Q: What does ML-HSE06 hybrid DFT give for GdNa$_3$I$_6$ (No. 5)?
A: The estimated electronic band gap is 4.08 eV.

Q: What does ML-HSE06 with spin-orbit coupling where it matters, averaged at 300 K, over all directions give for Al$_2$SrAs$_2$ (No. 10) (carriers: holes)?
A: The average effective mass of holes with the HSE06 hybrid functional is 0.37 m₀.

Task: estimate the ML-r2SCAN meta-GGA result for the (0001) surface of Zr2Fe3Al (R-3m).
Answer: E$_{surf}$ 2.28 J/m^2

Q: What does ML-r2SCAN meta-GGA give for the (111) surface of HfTaZn2Pt4 (Pmm2)?
A: The electron work function is 4.48 eV.

Q: What does ML-r2SCAN meta-GGA give for In$_4$NiCe (No. 63)?
A: The estimated electronic band gap is 0.00 eV.

Task: estimate the ML-r2SCAN meta-GGA result for BaScMo3W3O16 (P-1).
Answer: modulus of rigidity (G) 63 GPa

Task: estimate the ML-r2SCAN+rVV10 result for KP$_2$Ge$_3$SbSe (No. 42).
Answer: estimated electronic band gap 0.68 eV

Task: estimate the ML-r2SCAN+rVV10 with HSE06 band edges result for a cubic TiW (110) [bcc (110)]/triclinic In$_4$Sn$_3$O$_{12}$ (001) stack, fit 2 (remark: this method failed a lab check).
Answer: Φ$_{Bn}$ -0.67 eV

Q: What does ML-r2SCAN meta-GGA give for Sc3Ru8Si3Sn2 (Pm-3m)?
A: The bulk modulus is 217 GPa.

Q: What does ML-r2SCAN meta-GGA give for V3MoN4 (P-4m2)?
A: The ΔE$_f$ is -1.05 eV/atom.

Task: estimate the ML-r2SCAN+rVV10 result for Rb2Y2PaSe6 (C2/m).
Answer: estimated electronic band gap 0.78 eV

Task: estimate the ML-r2SCAN+rVV10 result for Sr2Ca3PuTe6 (C2/m).
Answer: estimated electronic band gap 0.00 eV

Q: What does ML-r2SCAN+rVV10 give for melt-quenched amorphous W-Sn-In-Ga-O (cation ratio W:Sn:In:Ga = 37:25:20:18) (remark: a learned potential made the glass)?
A: The modulus of elasticity is 73 GPa.

Task: estimate the ML-r2SCAN+rVV10 result for the W$_2$PdS$_6$ homobilayer (remark: this method failed a lab check).
Answer: work of separation 0.339 J/m^2

Task: estimate the ML-r2SCAN meta-GGA result for a Zr$_2$Cu/InGaAs$_2$ (001) Schottky contact.
Answer: areal energy density of the interface -0.95 J/m^2

Task: estimate the ML model of a dielectric-dependent hybrid with spin–orbit coupling result for a potassium tantalate/Y$_x$Bi$_{1-x}$GaO$_3$ (x = 0.5) heterostructure on a (001) SrTiO$_3$ substrate (remark: this method failed a lab check).
Answer: conduction band step from the first layer to the second layer 1.46 eV

Task: estimate the ML-r2SCAN+rVV10 with HSE06 band edges result for Fm-3m RbBr(100) on Fd-3m ZnAl2S4(110), fit 2.
Answer: valence band step from the substrate to the film 0.11 eV

Task: estimate the ML-r2SCAN meta-GGA result for Hf2InB2 (P-6m2).
Answer: modulus of rigidity (G) 116 GPa

Task: estimate the ML-r2SCAN+rVV10 result for amorphous La44Y33Mg23 oxide (remark: a learned potential made the glass).
Answer: formation energy per atom -3.54 eV/atom

Q: What does ML-r2SCAN+rVV10 give for a film of indium monoselenide (0001) (P$\bar{6}$m2) on trigonal platinum diselenide (0001) (remark: this method failed a lab check)?
A: The work of separation is 0.29 J/m^2.

Task: estimate the ML-optB86b-vdW result for Sn$_2$Gd$_4$S (No. 122).
Answer: estimated electronic band gap 0.00 eV

Q: What does ML-r2SCAN meta-GGA give for a PdGa$_5$/zinc selenide (110) Schottky contact?
A: The areal energy density of the interface is 0.45 J/m^2.

Task: estimate the ML-r2SCAN meta-GGA result for Sc6RhOs2 (R-3m).
Answer: bulk modulus 104 GPa

Task: estimate the ML-r2SCAN meta-GGA result for SPt$_4$As$_6$ (No. 15).
Answer: modulus of rigidity (G) 66 GPa

Q: What does ML-r2SCAN+rVV10 with HSE06 band edges give for the chalcopyrite silver aluminum telluride (110)/hexagonal tungsten disulfide (0001) interface?
A: The valence band step from the substrate to the film is -0.08 eV.

Task: estimate the ML-r2SCAN+rVV10 with HSE06 band edges result for a trigonal Sb$_2$Te (0001)/tetragonal thallium indium ditelluride (211) stack, fit 4 (remark: this method failed a lab check).
Answer: Φ$_{Bn}$ 0.42 eV

Q: What does ML-r2SCAN+rVV10 give for a film of rhombohedral KPrS$_2$ (10$\bar{1}$4) on chalcopyrite silver aluminum telluride (101) (remark: this method failed a lab check)?
A: The work of separation is 0.48 J/m^2.

Q: What does ML-HSE06 hybrid DFT give for N$_3$H$_{12}$Al$_2$V$_3$O$_{12}$ (No. 15)?
A: The estimated electronic band gap is 4.72 eV.

Q: What does ML-r2SCAN meta-GGA give for Zn$_3$Hf$_3$C (No. 227)?
A: The Drude plasma energy ħΩ_p is 1.88 eV.

Q: What does an ML model of a dielectric-dependent hybrid with spin–orbit coupling give for a β-(Al$_x$Ga$_{1-x}$)$_2$O$_3$ (x = 0.625)/β-(Al$_x$Ga$_{1-x}$)$_2$O$_3$ (x = 0.75) heterostructure on a (001) β-Al$_{0.75}$Ga$_{1.25}$O$_3$ substrate (remark: this method failed a lab check)?
A: The valence band step from the second layer to the first layer is 0.09 eV.

Q: What does ML-HSE06 hybrid DFT give for Tl2MgRe3F12 (R-3m)?
A: The estimated electronic band gap is 1.02 eV.

Q: What does ML-r2SCAN meta-GGA give for ScAl2F9 (P-3m1)?
A: The bulk modulus is 112 GPa.